Estimates, from a fitted model

For each compound: ML-estimated lattice constant a [Å]; ML-estimated formation energy [eV/atom]; ML-estimated highest optical phonon frequency [cm-1]; ML-estimated atomic volume Ω [Å³]
YZnSbO (space group P4/nmm) is 4.057 -1.8 422 19.4
Ca4MoGd6O16 (space group I-43m, #217) is 10.57 -3.4 724 14.5
Bi2ZnGeO6 (space group P4mm) is 5.940 -1.5 778 14.0
CePt4Au (space group F-43m, #216) is 6.43 -0.67 231 18.0
Sr2TlAgO5 (space group P4/mmm, #123) is 4.439 -1.7 608 14.6
Eu5In4Bi5 (space group P4nc) is 8.11 -0.77 147 31
ZrS0.05Te1.95 (space group P-3m1) is 3.945 -1.0 248 30
DyCo4Ni (space group P6/mmm, #191) is 4.968 -0.20 301 13.8
Ba2MgSO6 (space group Fm-3m, #225) is 8.01 -2.7 892 12.7
Ag2MnSnS4 (space group I-42m, #121) is 5.701 -0.52 343 23
ZrGaAu2 (space group Fm-3m) is 6.67 -0.58 149 17.4
SeNi4Sb2 (space group P4_2/mnm, #136) is 7.17 -0.31 261 15.6
Mn7Mo6 (space group R-3m, #166) is 4.928 -0.02 302 13.6
Rb1.95N0.05H0.48TeCl6 (space group Fm-3m, #225) is 11.16 -1.3 613 29
Zr0.9Hf0.1As1.4Se0.5 (space group P4/nmm) is 3.884 -1.1 260 19.5
Ca9Cl2O8F16 (space group R-3, #148) is 8.73 -3.2 906 14.1
KPdF6 (space group R-3, #148) is 7.36 -1.7 557 14.2
CeSF0.99Cl0.01 (space group P4/nmm, #129) is 4.017 -3.3 332 18.6
Ce0.73La0.27O1.885 (space group Fm-3m) is 5.598 -3.8 534 14.1
AgInSnAsBiTe5 (space group Fm-3m, #225) is 6.46 -0.22 161 30
Fe0.6Mg0.38Mn0.0188Hf0.0012CO3 (space group R-3c, #167) is 4.859 -1.9 1456 9.7
Ba0.48Sr0.52TiO3 (space group Pm-3m, #221) is 4.049 -3.4 624 12.3
Co2.7Ni0.3Sn2S2 (space group R-3m) is 5.742 -0.39 396 15.6
O2Zn0.1Mn0.9Al (space group Fm-3m) is 4.928 -2.7 687 10.2